Surrogate-model predictions

compound & symmetry & case & functional & remark & result \\
\hline
monoclinic ZrO2 & - & complex of a Ba_Zr substitution and a F atom at an interstitial site & ML-predicted HSE06 & shallow levels aren't counted & thermodynamic -1/-3 level above the valence band 2.28 eV \\
zinc-blende SiGe & - & first-neighbour pair formed by substitutional Y on the Si site and the I_Si substitutional defect, an ordered alloy & surrogate HSE06 & - & binding energy of the +2 complex 0.8 eV \\
hexagonal BN & - & single Ti atom replacing B directly beside the Si_B substitutional defect & surrogate HSE06 & - & binding energy (positive if they attract) (Si_B(-1) + Ti_B(0) → Si_B–Ti_B(-1)) 1.27 eV \\
wurtzite BeO & P63mc & Ti atom occupying a Be site beside Mo replacing a Be atom & surrogate HSE06 & shallow levels aren't counted & -2/-3 level, VBM-referenced 9.13 eV \\
2H-WS2 & P63/mmc & V_W-Cl_i complex & surrogate HSE06 & - & binding energy for E_F pinned at the valence band's top 1.89 eV \\
LiTaO3 & R3c & migration of interstitial manganese, rhombohedral, charge +3 & surrogate r2SCAN & - & migration barrier 2 eV \\
crystalline InGaZnO4, with Ga and Zn ordered in rows & - & Hf_Ga-Ti_Ga complex & ML-estimated HSE06 & - & binding energy with the Fermi level at mid-gap -0.14 eV \\
GaP & F-43m & Bi migration by the interstitial mechanism, zinc-blende, charge -1 & surrogate HSE06 & - & diffusion barrier 1.17 eV \\